Estimates, from a fitted model

Columns: ML-estimated bandgap [eV]; ML-estimated fusion temperature [K]
Ge16H8I2N2O2 is 1.7 651
GdBiI₄O₁₀ is 3.1 1079
NdGaAsP is 0.9 1550
Ba₂ZnO₂Co₂Se₂ is 1.2 1550
RbKSe is 2.5 1033
Dy₄Te₃Se₄ is 1.0 1671
ICo₀.₀₈Br₀.₉₂ is 1.5 348
Si₀.₇Ti₀.₃Te₃ is 0.51 872
Ba₃Lu₄S₉ is 2.9 2062
Tl2V2IS9 is 1.4 857
NaCoO is 0.9 1259
Ba₂VN₂Cl₃ is 2.3 1184
BrFMg is 7.3 1129
InRe3S4Br2 is 1.8 1088
La₃InCuSe₇ is 1.8 1476
Co₄SnO₇ is 1.9 1782